Task: estimate the ML-r2SCAN result for Pd5AlB4 in Pmmm.
Answer: estimated band gap 0.00 eV

Task: estimate the ML-r2SCAN+rVV10 result for amorphous lanthanum-antimony-selenium (10 at.% La, 10 at.% Sb and 80 at.% Se) (remark: a learned potential made the glass).
Answer: formation energy -0.29 eV per atom